| Crystal | Symmetry | Case | Theory | Remark | Result |
|---|---|---|---|---|---|
| Sc8C3Se4S | R-3m | - | ML-r2SCAN | - | B_0 113 GPa |
| Ho3Zn(111) surface | Pm-3m | - | ML-r2SCAN | - | E_vac − E_F 3.40 eV |
| SrAg2Al2 | I4/mmm | - | ML-r2SCAN | - | formation energy per atom -0.24 eV/atom |
| Hg2F5 | P-1 | - | ML-r2SCAN | - | formation energy per atom -1.35 eV/atom |
| RbFeTi3O8(110) surface | Cm | - | ML-r2SCAN | - | specific surface energy 0.75 J/m2 |
| AgNbO3/BaZrO3 on KNb0.25Sb0.75O3(001) | - | - | an ML model of a dielectric-dependent hybrid + spin-orbit coupling | this method failed a lab check | E_c(second layer) - E_c(first layer) 1.96 eV |
| InAlSi2S2 | C2/m | temperature: 300 | ML-r²SCAN+D4 | - | isotope-pure κ_ph at T = 300 K, averaged over directions (BTE, r2SCAN) 7.8 W/m-K |
| double perovskite Ba2CaTeO6 | - | point defect K_{Ba} | ML-DD-RSH-CAM | further charges may be stable | trap level E_t − E_v (0/1−) 1.62 eV |
| Rb3CeF6 | Fm-3m | - | ML-r²SCAN+U | - | CBM effective mass 0.55 mₑ |
| RuPt4 | I4/m | point defect V_{Ru}^{×}, Ru-rich | ML-r2SCAN | - | defect formation enthalpy ΔH_f 0.78 eV |
| K2V3RhF12 | R-3m | - | ML-r2SCAN | - | formation energy per atom -2.94 eV/atom |
| CuOsO4 | P-42_1m | - | ML-r²SCAN+U | - | predicted band gap E_g 0.00 eV |